Values estimated by a neural network for materials that may not exist (not simulated directly)

We ran ML-r2SCAN on Cu₆Au₂Ga (space group C2/m, #12) and found that its Drude plasma energy ħΩ_p is 7.17 eV. We ran ML-r2SCAN on Ti₂PdZn₃ (space group Fmmm, #69) and found that its Drude plasma energy ħΩ_p is 3.24 eV. We ran ML-r2SCAN on Ta₃₃Ni₇Si₈ (space group I422, #97) and found that its Drude plasma energy ħΩ_p is 1.89 eV. We ran ML-r2SCAN on LaZr2Ge9 (space group P6/mmm) and found that its Drude plasma energy ħΩ_p is 4.77 eV. We ran ML-r2SCAN on Ca₂YSiN (space group P2₁/m, #11) and found that its Drude plasma energy ħΩ_p is 0.40 eV. When Sc₄PdGa₁₂ (space group Im3̄m, #229) is calculated with ML-r2SCAN, the Drude plasma energy ħΩ_p is 3.35 eV. When La₂Mn₂In₃Rh₆Au₂ (space group Cm, #8) is calculated with ML-r2SCAN, the Drude plasma energy ħΩ_p is 2.59 eV. We ran ML-r2SCAN on LaPd₄Mo₆ (space group I4̄2m, #121) and found that its Drude plasma energy ħΩ_p is 2.91 eV.